Surrogate-model predictions

the Ti₂GaC(0001) [P6₃/mmc]/Lu(0001) [P6₃/mmc] interface was studied in ML-estimated r2SCAN+rVV10, where its work per unit area to separate the interface into two free surfaces equals 3.4 J m-2. Within ML-estimated r2SCAN+rVV10, the IrP₃(100) [Im-3]/CaSnO₃(010) [Pnma] interface is found to have a work per unit area to separate the interface into two free surfaces of 1.4 J m-2. Within ML-estimated r2SCAN+rVV10, I4/mcm Zr2Ni(101) on R-3m Y2C(10-14) is found to have a work per unit area to separate the interface into two free surfaces of 2.3 J m-2. Within ML-estimated r2SCAN+rVV10, Ce(001) on WO₃(−101) (monoclinic tungsten trioxide structure) (remark: this method failed a lab check: a work of adhesion's change between two substrates) is found to have a reversible work per unit area to separate the interface into two free surfaces of 2.1 J m-2. Within ML-estimated r2SCAN+rVV10, the YbPd(111) [Pm-3m]/TiGe₂(001) [Fddd] interface is found to have a work per unit area to separate the interface into two free surfaces of 2.7 J m-2. the TaRu(111) [P4/mmm]/Pt(110) [Fm-3m] interface was studied in ML-estimated r2SCAN+rVV10, where its work per unit area to separate the interface into two free surfaces equals 6.7 J m-2. P63/mmc Mg(10-10) on I4/mcm Hf2Ge(112) was studied in ML-estimated r2SCAN+rVV10, where its work per unit area to separate the interface into two free surfaces equals 2.4 J m-2. Within ML-estimated r2SCAN+rVV10, the Pd₄S(100) [P-42₁c]/Zr₃Te(110) [I-4] interface is found to have a work per unit area to separate the interface into two free surfaces of 5.2 J m-2.